A machine-learned model estimated all of the following values to approximate the stated functional; they are not calculations or measurements. Some random noise has been added.

Surrogate r2SCAN+rVV10 | the Pt(001)-on-antifluorite-type Li2O(110) interface carrying N impurities at 4.5e14 cm⁻² (remark: this method failed a lab check: a work of adhesion's change between two substrates) | work of separation | about 1.20 J/m2
Within the surrogate r2SCAN+rVV10 approximation, the interfacial work of separation (both surfaces relaxed, impurity retained by the one that binds it more strongly) for a layer of W(110) on a substrate of LaAlO3(11-20) (rhombohedral perovskite structure) with 7.4 atoms of C per square nanometre sandwiched between them (remark: this method failed a lab check: a work of adhesion's change between two substrates) takes the value 1.37 J/m2.
Property: interface segregation energy (lowest-energy interface site minus semiconductor bulk site); system: Te occupying one Ge site at the interface of In (body-centred tetragonal) on Ge(110) (remark: an idealized interface); surrogate r2SCAN value: about -2.4 eV.
Here the neutral binding energy (referenced to the two isolated neutral defects, positive if pairing is favoured) for Y on the W sublattice directly beside Se occupying one S site in monolayer WS2 is given by surrogate HSE06 as 0.84 eV.
For the relaxed separation energy per unit area for Ru(0001)/andalusite-type Al2SiO5(001) with Ti at 13.1 atoms per nm² between film and substrate (remark: not checked against measurements), the surrogate r2SCAN value is 1.77 J/m².
For an extra Co atom between lattice sites attached to the In4V cluster in Si (Fd-3m) (remark: all defects neutral), surrogate HSE06 gives the stepwise interstitial binding energy as 1.8 eV.
Evaluating the relaxed work of adhesion for SrO-ended cubic perovskite-type SrTiO3(001) covered first with 4.0 atoms of Zr per square nanometre and then with Co(0001) (remark: not checked against measurements) with surrogate r2SCAN gives 1.2 J/m2.
With exchange and correlation described by surrogate HSE06, the defect-pair binding energy for hafnon, HfSiO4 containing the Fe_i defect and an interstitial Pt atom as nearest neighbours (remark: all defects neutral) is 1.5 eV.
The surrogate r2SCAN number for the dopant segregation energy (best interface site relative to the semiconductor interior, negative if the interface is preferred) of the Nb3Ga2/Si(110) interface with a single Be atom replacing Si (remark: an idealized interface) is about -1.75 eV.
With surrogate HSE06, the interstitial trapping energy (energy before capture minus energy after, neutral charge states throughout) for a cluster of one Se substituted next to a vacancy in Ge (Fd-3m) after capturing the W interstitial is 3.08 eV.
Estimated relaxed separation energy per unit area for the Cu(111)/B-ended MgB2(10-14) (aluminium diboride structure) boundary decorated with an amount of Ti equivalent to 0.11 ML (remark: not checked against measurements) (surrogate r2SCAN): about 2.1 J/m².
Evaluating the segregation energy per atom (most stable interface position minus a position inside the semiconductor) for the Ni_i defect sitting between the alpha-FeSi2 (tetragonal) film and the Si(001) surface (remark: an idealized interface) with surrogate r2SCAN gives -1.46 eV.
In this work, the interstitial trapping energy (energy before capture minus energy after, neutral charge states throughout) for the Mo_i defect held at the dopant-decorated vacancy SbV in silicon at the surrogate HSE06 level is about 2.8 eV.
